Machine-learning estimates, not calculations

| Formula | System | Theory | Remark | Result |
|---|---|---|---|---|
| 4H-carborundum | nearest-neighbor Cl_C–Cl_C pair | ML-predicted HSE | shallow levels aren't counted | charge-state transition level (+2/+1) referenced to the VBM 2.24 eV |
| sapphire (aluminum(III) oxide) | nearest-neighbor Li_Al–Cᵢ pair | ML-HSE | - | E_bind for (Li_Al–Cᵢ)⁺³ formed from Li_Al⁻¹ + Cᵢ⁺⁴ (positive means attraction) 3.63 eV |
| ferroelectric orthorhombic hafnium(IV) oxide | nearest-neighbor Li_Hf–Cuᵢ pair | estimated HSE | shallow levels aren't counted | charge-state transition level (+2/+1) referenced to the VBM 0.86 eV |